Surrogate-model predictions

[ML-predicted HSE06] β-Ga2O3, Na interstitial adjacent to a single Ti atom replacing Ga: energy released by the reaction Ti_Ga(0) + Na_i(+1) → Ti_Ga–Na_i(+1) = 0.04 eV
[estimated HSE06] 4H-SiC, V_C defect adjacent to the Si-on-C substitution: binding energy of the pair in charge state 0 = 1.21 eV
[ML-predicted HSE06] HfSiO4 (I41/amd), Lu on Si's site next to Sc on Hf's site: complex binding energy for total charge 0 = 0.85 eV
[ML-HSE06] monoclinic ZrO2 (P21/c), La-on-Zr substitution as a nearest neighbour of the S-on-O substitution: binding energy associated with La_Zr(-1) + S_O(-1) → La_Zr–S_O(-2) = 0.31 eV
[ML-estimated HSE06] monoclinic HfO2, Re substituting for Hf in the first coordination shell of the Mn interstitial: complex binding energy, Re_Hf(0) + Mn_i(-1) → Re_Hf–Mn_i(-1) = 0.85 eV
[ML-HSE06] α-Al2O3, Li occupying one Al site and Ga at a site normally held by Al on neighbouring sites: binding energy (positive if they attract) (Fermi level at the valence band's top) = -0.2 eV
[estimated HSE06] diamond cubic Si (Fd-3m), first-neighbour pair formed by an interstitial Na atom and an extra Fe atom between lattice sites: binding energy (positive if they attract) (Fe_i(+1) + Na_i(+1) → Fe_i–Na_i(+2)) = -0.25 eV
[ML-predicted HSE06] fluorite CeO2, Ge replacing a Ce atom paired with Re at a Ce site: energy gain upon Ge_Ce(0) + Re_Ce(0) → Ge_Ce–Re_Ce(0) = 0.49 eV
[estimated HSE06] cubic Y2O3 (Ia-3), vacancy left by a missing O atom directly beside the Ti_Y substitutional defect: binding energy for all-neutral constituents = 0.34 eV
[ML-predicted HSE06] zinc-blende GaAs, interstitial K paired with a K atom at an interstitial site: binding energy (positive if they attract) (Fermi level at the valence band's top) = -0.25 eV
[ML-HSE06] bulk hexagonal BN, substitutional Ge on the B sublattice beside substitutional F on the N sublattice: energy gain upon F_N(0) + Ge_B(0) → F_N–Ge_B(0) = 3.36 eV
[ML-predicted HSE06] germanium, first-neighbour pair formed by Cu on the Ge sublattice and Sn on the Ge sublattice: complex binding energy for total charge -3 = -0.08 eV
[ML-estimated HSE06] Si2N2O (Cmc21), Ge at a site normally held by Si with Ti substituting for Si as its nearest neighbour: binding energy (positive if they attract) (Fermi level at mid-gap) = 0.09 eV
[ML-predicted HSE06] zinc-blende AlAs, S on As's site next to Ti on Al's site: binding energy of the neutral pair = 1.07 eV
[estimated HSE06] 2H-MoS2 (P63/mmc), single Ga atom replacing Mo next to a vacancy left by a missing Mo atom: Fermi-level-dependent binding energy at the conduction band's bottom = -0.56 eV
[ML-predicted HSE06] wurtzite AlN (P63mc), Ba in place of one Al atom next to a Ca_Al substitution: energy gain upon Ba_Al(0) + Ca_Al(-1) → Ba_Al–Ca_Al(-1) = 0.35 eV